Estimates, from a fitted model

The room-temperature ML-estimated second-order elastic constant C12 of Ge$_{0.28}$Pt$_{0.72}$ comes to 177 GPa.

The room-temperature ML-estimated second-order elastic constant C12 of CoFe$_{2}$Sb$_{2}$(PO$_{4}$)$_{6}$ comes to 45.4 GPa.

The room-temperature ML-estimated second-order elastic constant C12 of Zr$_{0.96}$Ti$_{0.04}$PbO$_{3}$ comes to 70 GPa.